Estimates, from a fitted model

Chapter 3 focuses on Ag₂GaFeO₄, with an ML-estimated volume per atom V₀ of 12.31 Å³.
One useful number: Nd₃Si₃O₁₀F has an ML-estimated volume per atom of 13.0 Å³.
The ML-estimated volume per atom V₀ of K₃Nb₃Te₁₁ (P2₁/c, no. 14) equals 33 Å³ per atom.
Parameter used for NaTeInO₅ — ML-estimated average volume per atom: 13.25 Å³